Estimates, from a fitted model

Columns: ML-estimated band gap [eV]; ML-estimated tensile modulus [GPa]
Na2Co2H3Cl3O9: 3.8, 42
Rb1.94Cs0.06V2NiO7: 2.2, 53
gallium indium lithium sulfide (Ga0.1In1.9LiS3.5): 2.7, 59
SAuI: 1.8, 22
silver bismuth manganese selenide (AgBiMnSe3): 0.65, 49
Gd4InSbS9: 2.1, 74
thallium copper cerium telluride (Tl8.9Cu0.1CeTe6): 0.50, 37
Cs3Bi0.89Sb1.11Cl9: 2.8, 20
sodium gallium iron oxide (Na4Ga3FeO8): 3.1, 90
thallium copper oxide (TlCu4O4): 1.3, 53
Te0.5Bi0.25Se0.35Pb0.75S0.15: 0.14, 55
cubic tin zirconium telluride (Sn0.95Zr0.05Te) (Fm-3m, #225): 0.21, 60
Ga0.68In0.32P0.7Sb0.3: 1.5, 100
Ba1.6895Hg0.0345H2.447Cl: 3.1, 46
Sm3BO6: 5.2, 150
Si2Ag6PSe5Br9: 2.5, 22
Rb0.96N0.04H: 4.1, 17
rubidium vanadium sulfide (Rb4V2S11): 1.8, 21
Ag2BeGeS4: 2.9, 66
Cs3Bi0.9Sb1.1Br9: 2.4, 19
aluminum gallium silver selenide (Al2GaAg3Se6): 2.3, 49
monoclinic K3Nd3P4S9.6O6.4 (C2/c, #15): 3.8, 44
lanthanum gadolinium hydride (La0.01Gd0.99H3): 2.6, 120
silver selenide (AgSe): 0.8, 30